Machine-learning estimates, not calculations

Formula	Space group	System	Method	Remark	Result
tetragonal ZrO2 (zirconium dioxide)	P42/nmc	Pd interstitial migration, tetragonal, q = +2	ML-estimated r²SCAN	-	migration barrier 2.23 eV
trigonal GeO2 (germania)	P3121	I interstitial migration, α-quartz, q = -1	ML-HSE06	-	migration barrier 0.45 eV
o-hafnia	Pca21	Si–Cd complex (Si_{Hf}–Cd_{Hf})	ML-estimated HSE06	-	pairing energy for (Cd_{Hf}–Si_{Hf})^{-2} from Cd_{Hf}^{-2} + Si_{Hf}^{0} (> 0 is attractive) 0.54 eV
zinc-blende AlAs	F-43m	Re on Al's site next to interstitial Cl	estimated HSE06	-	pairing energy for (Re_{Al}–Cl_{i})^{-1} from Re_{Al}^{0} + Cl_{i}^{-1} (> 0 is attractive) 0.73 eV
monoclinic Al2O3 (aluminum oxide)	C2/m	Ag interstitial migration, θ-phase, q = 0	ML-HSE06	-	migration barrier 0.18 eV
InGaZnO4	P2/m	Na on In's site next to Nb on Zn's site, an ordered alloy	estimated HSE06	-	pairing energy for (Na_{In}–Nb_{Zn})^{+1} from Na_{In}^{-2} + Nb_{Zn}^{+3} (> 0 is attractive) 1.98 eV
Sc2O3	Ia-3	As migration by the interstitial mechanism, bixbyite, charge -1	surrogate r²SCAN	-	migration barrier 1.41 eV
cubic SiC (silicon carbide)	F-43m	V_{C}-mediated Cd_{C} diffusion, 3C, q = +2	surrogate r²SCAN	-	migration barrier 4.85 eV
wurtzite GaN	P63mc	Lu on Ga's site next to P on N's site	ML-HSE06	-	pairing energy for neutral pair from neutral constituents (> 0 is attractive) -0.41 eV
monoclinic HfZrO4 (HZO)	Pc	Si–Al complex (Si_{O}–Al_{Zr}), atomically ordered alloy	surrogate HSE06	shallow levels aren't counted	(-3/-1) level relative to the valence band maximum 3.8 eV
cubic boron nitride	-	F–Cd complex (F_{N}–Cd_{B})	ML-estimated HSE06	-	pairing energy for neutral pair from neutral constituents (> 0 is attractive) 5.54 eV
α-SnO	P4/nmm	Hf on Sn's site next to interstitial Fe	ML-HSE06	-	pairing energy for neutral pair from neutral constituents (> 0 is attractive) 0.2 eV
tetragonal HfSiO4 (hafnium silicate)	I41/amd	Y–Sr complex (Y_{Hf}–Sr_{Hf})	ML-predicted HSE06	-	pairing energy for neutral pair from neutral constituents (> 0 is attractive) 0.38 eV
B4 zinc oxide	-	Co–As complex (Co_{i}–As_{O})	estimated HSE06	-	pairing energy for EF at the VBM (> 0 is attractive) -0.28 eV
cubic MgO (magnesium oxide)	Fm-3m	vacancy–C complex (V_{Mg}–C_{Mg})	estimated HSE06	-	pairing energy for (C_{Mg}–V_{Mg})^{-4} from C_{Mg}^{-2} + V_{Mg}^{-2} (> 0 is attractive) -0.81 eV
wurtzite aluminum nitride	P63mc	Zn–Ag complex (Zn_{Al}–Ag_{Al})	ML-estimated HSE06	-	pairing energy for EF at the VBM (> 0 is attractive) 0.09 eV